{"compound": "GaTlF6", "space_group": "No. 148", "method": "ML-DFT-HSE06", "estimated energy band gap [eV]": 4.87}